# Surrogate-model predictions for real and hypothetical materials (not calculations)

P63/mmc Ho(10-11) on I-42d ZnSiAs2(110) was studied in ML-r2SCAN+rVV10 with HSE06 band edges (remark: this method failed a lab check; 4f levels left out), where its electron barrier equals 0.9 eV.